# Values estimated by a neural network (not simulated directly)

Calculations on Mo3S7F4 [P21/c] with ML-r2SCAN+rVV10 yield an electron effective mass of 2.44 m_e.